Machine-learning estimates, not calculations

According to estimated DFT (r2SCAN), Co interstitial migration in AlAs (aluminum arsenide) (1+ charge state) has a migration barrier of 0.64 eV. At the ML-estimated DFT (r2SCAN) level, Ar interstitial migration in Cu$_2$O (cuprous oxide) (No. 224) (cuprite, neutral charge state) shows a migration barrier of 0.33 eV.